Estimates for ideal, clean interfaces

formula & method & remark & work of separation [J/m²] \\
\hline
Cr(100) deposited on LaSb(100) & ML-estimated r²SCAN+rVV10 & - & 1.46 \\
La3TaO7(100) deposited on NdB3O6(10-1) & ML-estimated r²SCAN+rVV10 & - & 1.04 \\
TiO(201) deposited on CoSi(110) & ML-estimated r²SCAN+rVV10 & - & 2.49 \\
V2B3(010) deposited on CrN(100) & ML-estimated r²SCAN+rVV10 & this method failed a lab check: work of separation & 4.47 \\
Sn(100) deposited on YPd3(111) & ML-estimated r²SCAN+rVV10 & - & 2.33 \\
Ni3S2(10-11) deposited on Ti4O5(101) & ML-estimated r²SCAN+rVV10 & - & 2.98 \\
CuAu(101) deposited on CuS(0001) & ML-estimated r²SCAN+rVV10 & - & 1.58 \\
C2/m Ga2O3(100) on Pmn21 AgCd2GaS4(110) & ML-estimated r²SCAN+rVV10 & - & 0.42 \\
hexagonal YSi2(10-11) deposited on body-centered cubic W(110) & ML-estimated r²SCAN+rVV10 & - & 3.77 \\
NbRh3(100) deposited on PdAs2(110) & ML-estimated r²SCAN+rVV10 & - & 3.24 \\
InF3(0001) deposited on CaNb2O4(010) & ML-estimated r²SCAN+rVV10 & - & 1.93 \\
FePt(100) deposited on LaN(100) & ML-estimated r²SCAN+rVV10 & this method failed a lab check: work of separation & 2.97 \\
Ba2MgWO6(100) deposited on AlP(110) & ML-estimated r²SCAN+rVV10 & - & 1.24 \\
ZrSe2(0001) deposited on BP(111)B & ML-estimated r²SCAN+rVV10 & - & 0.45 \\
CaCd2Sb2(01-11) deposited on BaNiO3(10-10) & ML-estimated r²SCAN+rVV10 & - & 0.25 \\
Fd-3m Ge(111) on F-43m CdS(111)A & ML-estimated r²SCAN+rVV10 & - & 1.23 \\